To the reader: each result here is what a machine-learned model estimates the named functional would give, not a calculation or measurement. Some random noise has been added.

For reference, the ML-estimated HSE06 association energy for neutral pair from neutral constituents (energy cost of separating the pair) for a Cu–Y defect pair (Cu(i)–Y(Si)) in zinc-blende SiGe (F-43m, no. 216, ordered arrangement of the alloy atoms) is about 2.60 eV.
The ML-estimated r²SCAN+rVV10 data give the separation energy per unit area (after relaxation, impurity kept on the side that minimizes the energy) for a layer of Sn (100) on a substrate of Ni2B (101) with an amount of chlorine equivalent to 0.88 ML sandwiched between them (remark: this method has passed no lab check, and failed one on pairs that react) as 1.0 J/m².
In the ML-estimated r²SCAN+rVV10 description of Pb (111) on MgF2 (110) with hydrogen impurities at 9.5e14 cm⁻² where the two meet (remark: this method failed a lab check: a work of adhesion's change between two substrates), the relaxed separation work (lower of the values for leaving the impurity on the film or on the substrate) is 0.32 J/m².
Method: ML-estimated r²SCAN; property: segregation energy (best interface site versus semiconductor bulk, negative values favour pile-up); structure: substitutional arsenic placed at the PdSi (MnP type)-on-Si (110) interface (remark: an idealized interface); value: -0.9 eV.
The table lists the ML-estimated HSE06 complex binding energy for neutral pair from neutral constituents (positive if bound) for a Br_{Si}-Zr_{Si} pair in silicon as about 2.51 eV.
For a system consisting of one phosphorus atom in place of a host W atom adjacent to the boron-on-W substitution in 1L WSe2, the ML-estimated HSE06 binding energy (neutral pair relative to its separate neutral parts, positive if bound) is 1.4 eV.
Within the ML-estimated r²SCAN approximation, the minimum segregation energy (interface minus semiconductor interior, at the most favourable site) for a substitutional carbon atom at the buried interface of Mo3Si-covered Si (111) (remark: an idealized interface) takes the value 0.71 eV.
The binding energy (positive if they attract) (between neutral defects) for a Cr–Ru defect pair (Crᵢ–Ru_Ge) in zinc-blende SiGe (modeled as an ordered alloy), according to ML-estimated HSE06, is 1.7 eV.
Checked the ML-estimated HSE06 binding energy E_b (neutral pair from neutral constituents, positive if bound) for the Nb–Zr complex (Nbᵢ–Zr(Si)) in zinc-blende SiGe (alloy in an ordered configuration) and got about 1.4 eV.
Entry for Pd (001)/Sr-ended SrSnO3 (010) with 3.1e14 zirconium atoms per square centimetre between film and substrate (remark: this method failed a lab check: a work of adhesion's change between two substrates): ML-estimated r²SCAN+rVV10 relaxed work of separation (impurity left on the energetically preferred surface) = 1.98 J/m².
Going by ML-estimated HSE06, the E_bind (isolated defects minus complex) for neutral pair from neutral constituents for Cl on O's site next to interstitial Zn in α-Al2O3 (R-3c) should be -1.8 eV.
In the case of an extra copper atom between lattice sites placed at the Hf0.6Mg0.4O1.6-on-Si (100) interface (remark: an idealized interface; a learned potential made the glass), the segregation energy (minimum dopant energy over interface sites minus its energy within the semiconductor) from ML-estimated r²SCAN is -0.2 eV.
Entry for H_{S}-Mo_{i} in 2H-MoS2 (P63/mmc): ML-estimated HSE06 pair binding energy (energy released on pairing) for neutral pair from neutral constituents = 1.7 eV.
